Compound; Symmetry; System; Theory; Remark; Formation energy with the Fermi level at midgap [eV]
InP; P63mc, #186; Ni substituting for In (Ni_{In}), in the growth that favours it most; ML-r2SCAN+rVV10 with HSE06 band edges; further charges may be stable; 1.95